Crystal & Symmetry & Method & Predicted band gap [eV] \\
\hline
Ag2Co3B2 & C2/m & ML-DFT (r2SCAN) & 0.00 \\